Learned estimates of DFT results for materials that may not exist (not first-principles results):

Calculations on Sc3Ti2Fe2 [C2/m, monoclinic] with ML-r2SCAN yield a modulus of rigidity of 35 GPa.
With ML-r2SCAN, we obtain for CsPO2N2H4 [P43212, tetragonal] a modulus of rigidity of 11 GPa.
With ML-r2SCAN, we obtain for V2Ru4Ga3 [P-3m1] a modulus of rigidity of 106 GPa.
With ML-r2SCAN, we obtain for Ca5MgSi4NiN3 [R-3, rhombohedral] a modulus of rigidity of 51 GPa.